{"compound": "In3Ag7Au3O2", "space_group": "Pmmm", "method": "ML-r2SCAN", "formation energy per atom [eV atom⁻¹]": -0.3}
{"compound": "C6H8N10O2Zn", "space_group": "P-1", "method": "ML-r2SCAN+rVV10", "formation energy per atom [eV atom⁻¹]": -0.1}